# Surrogate-model predictions for known or invented materials (not first-principles results)

When Sc6Rh5Al (Immm) is calculated with ML-r2SCAN, the r.m.s. Fermi speed is 4.30 ×10⁵ m/s. When AuSnSe2 (R-3m) is calculated with ML-r2SCAN, the r.m.s. Fermi speed is 9.0 ×10⁵ m/s. We ran ML-r2SCAN on Y6MgNi2 (Immm) and found that its r.m.s. Fermi speed is 1.52 ×10⁵ m/s. When SrPd4Cu8 (I4/mmm) is calculated with ML-r2SCAN, the r.m.s. Fermi speed is 6.55 ×10⁵ m/s. We ran ML-r2SCAN on Al9Cu2Sn3Ge2 (Amm2) and found that its r.m.s. Fermi speed is 7.86 ×10⁵ m/s. When Pr4AlIn7Te2S14 (Imma) is calculated with ML-r2SCAN, the r.m.s. Fermi speed is 4.11 ×10⁵ m/s. When ZrMgSb2 (Amm2) is calculated with ML-r2SCAN, the r.m.s. Fermi speed is 5.58 ×10⁵ m/s. When YSc2Co3Ni (Fmmm) is calculated with ML-r2SCAN, the r.m.s. Fermi speed is 2.42 ×10⁵ m/s. We ran ML-r2SCAN on Ca16Mg4Zn3Si8Ag (P3m1) and found that its r.m.s. Fermi speed is 2.85 ×10⁵ m/s. When KBa12Ir4 (Im-3) is calculated with ML-r2SCAN, the r.m.s. Fermi speed is 2.59 ×10⁵ m/s. We ran ML-r2SCAN on RuIr2Zn9 (I4/mmm) and found that its r.m.s. Fermi speed is 5.74 ×10⁵ m/s. When Cu2GaSi (P3m1) is calculated with ML-r2SCAN, the r.m.s. Fermi speed is 10.5 ×10⁵ m/s. We ran ML-r2SCAN on Ba4ZnRu3 (P4/mmm) and found that its r.m.s. Fermi speed is 4.08 ×10⁵ m/s. When Pu2Se3 (C2/m) is calculated with ML-r2SCAN, the r.m.s. Fermi speed is 1.04 ×10⁵ m/s. We ran ML-r2SCAN on CoNi3As2 (Ibam) and found that its r.m.s. Fermi speed is 3.35 ×10⁵ m/s. When La3Ir8In (R3m) is calculated with ML-r2SCAN, the r.m.s. Fermi speed is 2.23 ×10⁵ m/s. When Hf3Mo3TiN8 (R-3m) is calculated with ML-r2SCAN, the r.m.s. Fermi speed is 3.81 ×10⁵ m/s. We ran ML-r2SCAN on ScPtCoNi (F-43m) and found that its r.m.s. Fermi speed is 4.41 ×10⁵ m/s. When YSc5Mg4 (P4/mmm) is calculated with ML-r2SCAN, the r.m.s. Fermi speed is 2.65 ×10⁵ m/s. When La2OS (P4/mmm) is calculated with ML-r2SCAN, the r.m.s. Fermi speed is 6.41 ×10⁵ m/s. When Ba2Pd6CuSi (C2/m) is calculated with ML-r2SCAN, the r.m.s. Fermi speed is 5.14 ×10⁵ m/s. When Zn5Sn7 (C2) is calculated with ML-r2SCAN, the r.m.s. Fermi speed is 8.0 ×10⁵ m/s. We ran ML-r2SCAN on BaGa2Al6 (P4/mmm) and found that its r.m.s. Fermi speed is 9.2 ×10⁵ m/s. When Y8GaAs3O4 (R-3m) is calculated with ML-r2SCAN, the r.m.s. Fermi speed is 4.78 ×10⁵ m/s. We ran ML-r2SCAN on Ba2AgGa6Al (C2/m) and found that its r.m.s. Fermi speed is 6.04 ×10⁵ m/s. When NbAg4Pd5 (P4/mmm) is calculated with ML-r2SCAN, the r.m.s. Fermi speed is 6.22 ×10⁵ m/s. We ran ML-r2SCAN on AgAlGe (F-43m) and found that its r.m.s. Fermi speed is 8.2 ×10⁵ m/s. We ran ML-r2SCAN on Sr3Ga2Al2 (C2/m) and found that its r.m.s. Fermi speed is 4.46 ×10⁵ m/s. We ran ML-r2SCAN on RuIr3 (Pm-3m) and found that its r.m.s. Fermi speed is 7.85 ×10⁵ m/s. We ran ML-r2SCAN+rVV10 on Y6Sn2GeTe3 (C2/m) and found that its r.m.s. Fermi speed is 5.57 ×10⁵ m/s. We ran ML-r2SCAN on La3Y6Mg2Co4NiIr2 (P4/mmm) and found that its r.m.s. Fermi speed is 2.63 ×10⁵ m/s. We ran ML-r2SCAN on YTiNi2 (P4/mmm) and found that its r.m.s. Fermi speed is 3.82 ×10⁵ m/s.